Compound; Symmetry; Method; n at 589 nm
monoclinic Bi2CuTiO6; P2_1/c; ML-r2SCAN shifted to the HSE06 gap; 2.59
monoclinic Na3ScAl2O6; C2/m; ML-r2SCAN+U shifted to the HSE06 gap; 1.75
monoclinic bismuth metaphosphate (BiP3O9); P2_1/m; ML-r2SCAN shifted to the HSE06 gap; 1.74
orthorhombic Zn8ScIn8Al7O32; Fmm2; ML-r2SCAN shifted to the HSE06 gap; 1.92